Approximate values from a learned model for materials that may not exist (not calculations).

| formula | method | remark | Schottky barrier Φn [eV] |
|---|---|---|---|
| ScSi contact to H-terminated diamond(110) | ML-r2SCAN with HSE06 band edges | this method failed a lab check | 4.6 |